A fitted model's guesses (not calculations)

With ML-r²SCAN+rVV10, we obtain for Os(0001)/Nb2O5(111) (remark: this method failed a lab check) an ideal work of separation of 1.43 J/m2.